According to ML-HSEsol, CaMg12Cd3Te16 [I-43m] has a predicted band gap of 2.89 eV. At the ML-hybrid DFT (HSE06) level, C6H15ClN2O4 [Pnma] shows a predicted band gap of 6.75 eV. According to ML-G0W0 with spin-orbit coupling, FePt2O5 [Pbcn] has a predicted band gap of 0.87 eV. At the ML-hybrid DFT (HSE06) level, CdGa2O4 [R3m] shows a predicted band gap of 2.51 eV. According to ML-hybrid DFT (HSE06), Be12Te2H3N6F15 [P21/c] has a predicted band gap of 4.09 eV. According to ML-hybrid DFT (HSE06), YNbPdSnAs [P4/nmm] has a predicted band gap of 0.00 eV. At the ML-hybrid DFT (HSE06) level, KAlO2 [P41212] shows a predicted band gap of 5.64 eV. According to ML-hybrid DFT (HSE06), Y2AlTeSeBr3Cl2 [C2/c] has a predicted band gap of 3.39 eV. At the ML-hybrid DFT (HSE06) level, AgCu3Al4Te8 [P21] shows a predicted band gap of 2.10 eV. At the ML-hybrid DFT (HSE06) level, Sr2C [P4/mmm] shows a predicted band gap of 0.00 eV. At the ML-hybrid DFT (HSE06) level, YGaH6 [R-3m] shows a predicted band gap of 2.42 eV. According to ML-hybrid DFT (HSE06), Cs16Se3S3O2 [P-1] has a predicted band gap of 2.35 eV.